Estimates for ideal, clean interfaces

According to estimated r2SCAN+rVV10, Pnma PtGe(001) on P21/c MoO2(100) has an ideal work of separation (W_sep) of 1.08 J/m^2.

According to estimated r2SCAN+rVV10, SrMg(111) [Pm-3m] on top of V3Ge(111) [Pm-3n] has an ideal work of separation (W_sep) of 2.29 J/m^2.

According to estimated r2SCAN+rVV10, PtGeSe(010) [Pca2_1] on top of Sr3Ti2O7(001) [I4/mmm] has an ideal work of separation (W_sep) of 0.49 J/m^2.

According to estimated r2SCAN+rVV10, LaRh2(110) [Fd-3m] on top of LaCu2(10-11) [P6/mmm] has an ideal work of separation (W_sep) of 2.8 J/m^2.

At the estimated r2SCAN+rVV10 level, Mo3Ga(110) [Pm-3n] on top of Hf5Al3N(10-10) [P6_3/mcm] shows an ideal work of separation (W_sep) of 4.27 J/m^2.

At the estimated r2SCAN+rVV10 level, SrMg(100) [Pm-3m] on top of Li(111) [Im-3m] shows an ideal work of separation (W_sep) of 1.23 J/m^2.

According to estimated r2SCAN+rVV10, Fm-3m CoSi2(110) on P-3m1 MgI2(0001) (remark: this method failed a lab check: work of separation) has an ideal work of separation (W_sep) of 0.35 J/m^2.

At the estimated r2SCAN+rVV10 level, Pt2Si(100) [I4/mmm] on top of ScAl3(100) [Pm-3m] shows an ideal work of separation (W_sep) of 3.49 J/m^2.

According to estimated r2SCAN+rVV10, RbH(100) [Fm-3m] on top of Ba3In2O6(001) [I4/mmm] has an ideal work of separation (W_sep) of 0.74 J/m^2.

At the estimated r2SCAN+rVV10 level, YRh2(110) [Fd-3m] on top of Pd4Se(100) [P-42_1c] shows an ideal work of separation (W_sep) of 3.93 J/m^2.

At the estimated r2SCAN+rVV10 level, Er(10-10) [P6_3/mmc] on top of Ti3B4(001) [Immm] shows an ideal work of separation (W_sep) of 2.64 J/m^2.

At the estimated r2SCAN+rVV10 level, NbRh3(100) [Pm-3m] on top of B6O(0001) [R-3m] (remark: this method failed a lab check: work of separation) shows an ideal work of separation (W_sep) of 4.12 J/m^2.

According to estimated r2SCAN+rVV10, YPt2(111) [Fd-3m] on top of TaSi2(0001) [P6_422] has an ideal work of separation (W_sep) of 3.95 J/m^2.

According to estimated r2SCAN+rVV10, AcH2(111) [Fm-3m] on top of NbPd3(101) [I4/mmm] has an ideal work of separation (W_sep) of 2.72 J/m^2.

According to estimated r2SCAN+rVV10, an Y(0001)/molybdenum disilicide-structured MoSi2(101) stack (remark: this method has passed no lab check, and failed one on pairs that react) has a separation work of 3.42 J/m^2.

At the estimated r2SCAN+rVV10 level, TmTl(110) [Pm-3m] on top of SrZn2P2(0001) [P-3m1] (remark: this method failed a lab check: work of separation) shows an ideal work of separation (W_sep) of 1.6 J/m^2.

According to estimated r2SCAN+rVV10, Cmcm ZrSi(010) on Pnma Ir2Si(001) has an ideal work of separation (W_sep) of 3.84 J/m^2.

According to estimated r2SCAN+rVV10, MoO2(001) [P4_2/mnm] on top of Lu(0001) [P6_3/mmc] has an ideal work of separation (W_sep) of 4.02 J/m^2.

According to estimated r2SCAN+rVV10, ZrS(001) [P4/nmm] on top of TaGe2(10-11) [P6_222] has an ideal work of separation (W_sep) of 1.23 J/m^2.

At the estimated r2SCAN+rVV10 level, Na(100) [Im-3m] on top of HfGe2(001) [Cmcm] shows an ideal work of separation (W_sep) of 0.95 J/m^2.

According to estimated r2SCAN+rVV10, YRh2(110) [Fd-3m] on top of Ru7B3(11-20) [P6_3mc] has an ideal work of separation (W_sep) of 4.53 J/m^2.

At the estimated r2SCAN+rVV10 level, Ta2Se(001) [P4/nmm] on top of MgIn2S4(100) [Fd-3m] (remark: this method failed a lab check: work of separation) shows an ideal work of separation (W_sep) of 0.33 J/m^2.

At the estimated r2SCAN+rVV10 level, Fm-3m LaMg3(111) on C2/m TaAs2(10-1) shows an ideal work of separation (W_sep) of 2.54 J/m^2.

According to estimated r2SCAN+rVV10, Nb3Si(100) [P4_2/n] on top of PtCoO2(0001) [R-3m] has an ideal work of separation (W_sep) of 6.05 J/m^2.